VZn3 on SiGe(110) by ML-r²SCAN -> interfacial energy 0.93 J/m^2
Zr2Si/ZnO(000-1) metal-semiconductor junction by ML-r²SCAN -> interfacial energy -4.21 J/m^2
Au3Cu on Ge(110) by ML-r²SCAN -> interfacial energy 0.59 J/m^2
Pd5B2 on AlSb(001) by ML-r²SCAN -> interfacial energy -0.03 J/m^2
HfGe2 on In2AsP(110) by ML-r²SCAN -> interfacial energy 0.40 J/m^2
Ba/β-Ga2O3(100) metal-semiconductor junction by ML-r²SCAN -> interfacial energy -4.15 J/m^2
BaSi/AlGaN2(000-1) metal-semiconductor junction by ML-r²SCAN -> interfacial energy 1.12 J/m^2
ScIn3 on InAlP2(001) by ML-r²SCAN -> interfacial energy 0.16 J/m^2
NbCr2 on ZnO(0001) by ML-r²SCAN -> interfacial energy -1.29 J/m^2
RhGe/4H-SiC(0001) metal-semiconductor junction by ML-r²SCAN -> interfacial energy 1.40 J/m^2
Nb3Ir/F-terminated diamond(110) metal-semiconductor junction by ML-r²SCAN -> interfacial energy -2.44 J/m^2
ScZn12/β-Ga2O3(001) metal-semiconductor junction by ML-r²SCAN -> interfacial energy -0.26 J/m^2
Nb3Sn/ZnS(110) metal-semiconductor junction by ML-r²SCAN -> interfacial energy 0.62 J/m^2
TaSi2 on 3C-SiC(110) by ML-r²SCAN -> interfacial energy 2.87 J/m^2
V3Rh/CdTe(001) metal-semiconductor junction by ML-r²SCAN -> interfacial energy 1.29 J/m^2
Mo2S3/β-Ga2O3(100) metal-semiconductor junction by ML-r²SCAN -> interfacial energy 1.13 J/m^2